Estimates from a network trained on simulations for materials that may not exist (not calculations).

| crystal | symmetry | case | method | remark | result |
|---|---|---|---|---|---|
| BaMg2P2(0001) [P-3m1] on a LaGaO3(110) [Pnma] substrate | - | - | ML-r2SCAN+rVV10 with HSE06 band edges | - | valence band step from LaGaO3 to BaMg2P2 3.04 eV |
| monoclinic WHf2O7 | P2_1/c, no. 14 | - | ML-rev-vdW-DF2 | - | predicted VBM–CBM gap 2.53 eV |
| amorphous tin indium tungsten oxide (Sn0.53In0.25W0.22O2.095) | - | - | ML-r2SCAN | a learned potential made the glass | dielectric constant κ (static) 14.7 |
| amorphous Ba60Cu40 oxide | - | - | ML-r2SCAN+rVV10 | a learned potential made the glass | density (d) 5.53 g/cm3 |
| tetragonal WPdFePa | I4/mmm, no. 139 | - | ML-r2SCAN | - | formation energy -0.04 eV atom⁻¹ |
| trigonal OsFe8Ga5Al20Ta | P-3, no. 147 | - | ML-r2SCAN | - | shear elastic modulus 76 GPa |
| tetragonal GaPt9Cr2 | P4/mmm, no. 123 | - | ML-r2SCAN | - | plasma frequency ωp 4.06 eV |
| a-Se-Si-Sb-Te (26 at.% Si, 18 at.% Sb and 16 at.% Te, balance Se) | - | - | ML-r2SCAN+D3 | a learned potential made the glass | E_form -0.19 eV atom⁻¹ |
| Ca2ZnMoO6 | P21/c | - | ML-r2SCAN | - | bulk modulus 154 GPa |
| amorphous Si96Mo4 oxynitride with 48% N | - | - | ML-r2SCAN+rVV10 | a learned potential made the glass | density (d) 2.86 g/cm3 |
| double perovskite NbTmBa2O6 | - | F(O) | ML-r2SCAN with HSE06 band edges | further charges may be stable; 4f levels left out | (+1/0) level relative to the valence band maximum 4.07 eV |
| rhombohedral Ba4Mo3 | R-3, no. 148 | - | ML-r2SCAN | without LO-TO splitting | highest optical phonon frequency at Γ 243 cm^-1 |
| orthorhombic Ge7CS16 | Fdd2, no. 43 | - | ML-r2SCAN+rVV10 | - | predicted VBM–CBM gap 2.43 eV |
| triclinic Sc12Li2Te21As10 | P-1, no. 2 | - | ML-r2SCAN | - | room-temperature resistivity 92 μΩ-cm |
| Ta3Sn on CdSe(0001) | - | - | ML-r2SCAN | - | interfacial energy σ 0.51 J/m^2 |
| orthorhombic PdMgO3 | Cmmm, no. 65 | - | ML-r2SCAN | - | isotropic average of the lattice thermal conductivity tensor at 300 K without isotopic disorder (phonon Boltzmann equation, r2SCAN meta-GGA) 20.6 W/mK |
| orthorhombic InAl2Na3Sb3As | P222, no. 16 | V(Al), at the chemical potential limit most favorable to the defect | ML-r2SCAN+rVV10 with HSE06 band edges | further charges may be stable | midgap formation energy 1.60 eV |
| a-Te-B-Se-Sb (26 at.% B, 19 at.% Se and 8 at.% Sb, balance Te) | - | - | ML-r2SCAN+rVV10 | a learned potential made the glass | density (d) 4.81 g/cm3 |
| β-AlGaO3/β-Al1.5In0.5O3 on β-AlIn0.25Ga0.75O3(−201) | - | - | an ML model of a dielectric-dependent hybrid+SOC | this method failed a lab check | valence band step from β-Al1.5In0.5O3 to β-AlGaO3 -0.16 eV |
| tetragonal DyMn7Al8B3W3 | I-4, no. 82 | - | ML-r2SCAN | 4f levels left out | predicted VBM–CBM gap 0.00 eV |
| rhombohedral Cu2SnZnSc4 | R-3m, no. 166 | - | ML-r2SCAN | - | formation energy -0.39 eV atom⁻¹ |
| LaY7Zn12Ir4 | P63/mmc | - | ML-r2SCAN | - | plasma frequency ωp 2.50 eV |
| monoclinic Rh2AgS4 | P2_1/m, no. 11 | - | ML-r2SCAN | - | shear elastic modulus 24.9 GPa |
| a-Ga0.9Sc0.1O1.5/4H-SiC stack | - | - | ML-r2SCAN with hybrid band edges | a learned potential made the glass; this method failed a lab check | conduction band step from 4H-SiC to Ga0.9Sc0.1O1.5 -0.82 eV |